(Dy,Ac)O$_{x}$-inserted amorphous SiO$_{2}$/HfO$_{2}$ (inserted cations: 75% Dy, 25% Ac) by ML-r²SCAN (remark: a learned potential made the glass; this method failed a lab check; the HfO2 is largely crystalline) -> threshold shift -0.45 V
(B,Sm)O$_{x}$-inserted amorphous SiO$_{2}$/HfO$_{2}$ (inserted cations: 75% B, 25% Sm) by ML-r²SCAN (remark: a learned potential made the glass; this method failed a lab check; the HfO2 is largely crystalline) -> threshold shift -0.27 V
(In,Cs)O$_{x}$-inserted amorphous SiO$_{2}$/HfO$_{2}$ (inserted cations: 75% In, 25% Cs) by ML-r²SCAN (remark: a learned potential made the glass; this method failed a lab check; the HfO2 is largely crystalline) -> threshold shift -0.74 V
(Ga,Bi)O$_{x}$-inserted amorphous SiO$_{2}$/HfO$_{2}$ (inserted cations: 75% Ga, 25% Bi) by ML-r²SCAN (remark: a learned potential made the glass; this method failed a lab check; the HfO2 is largely crystalline) -> threshold shift -0.16 V
(Sn,Zr)O$_{x}$-inserted amorphous SiO$_{2}$/HfO$_{2}$ (inserted cations: 75% Sn, 25% Zr) by ML-r²SCAN (remark: a learned potential made the glass; this method failed a lab check; the HfO2 is largely crystalline) -> threshold shift -0.06 V
(N,Bi)O$_{x}$-inserted amorphous SiO$_{2}$/HfO$_{2}$ (inserted cations: 50% N, 50% Bi) by ML-r²SCAN (remark: a learned potential made the glass; this method failed a lab check; the HfO2 is largely crystalline) -> threshold shift -0.81 V
amorphous SiO$_{2}$/HfO$_{2}$ gate stack with PO_x dipole layer by ML-r²SCAN (remark: a learned potential made the glass; this method failed a lab check; the HfO2 is largely crystalline) -> threshold shift -0.48 V
(Ta,W)O$_{x}$-inserted amorphous SiO$_{2}$/HfO$_{2}$ (inserted cations: 75% Ta, 25% W) by ML-r²SCAN (remark: a learned potential made the glass; this method failed a lab check; the HfO2 is largely crystalline) -> threshold shift -0.23 V
amorphous SiO$_{2}$/HfO$_{2}$ with a mixed-oxide dipole layer (50% Mg, 50% Ho, 10.9×10¹⁴ cations/cm²) by ML-r²SCAN (remark: a learned potential made the glass; this method failed a lab check; the HfO2 is largely crystalline) -> threshold shift -0.34 V
amorphous SiO2/HfO2 with an oxide layer of 75% Ti and 25% La by ML-r²SCAN (remark: a learned potential made the glass; this method failed a lab check; the HfO2 is largely crystalline) -> threshold shift -0.22 V
(Dy,Ge)O$_{x}$-inserted amorphous SiO$_{2}$/HfO$_{2}$ (inserted cations: 50% Dy, 50% Ge) by ML-r²SCAN (remark: a learned potential made the glass; this method failed a lab check; the HfO2 is largely crystalline) -> threshold shift -0.20 V
amorphous SiO2/HfO2 with an oxide layer of 75% Y and 25% U by ML-r²SCAN (remark: a learned potential made the glass; this method failed a lab check; the HfO2 is largely crystalline) -> threshold shift -0.28 V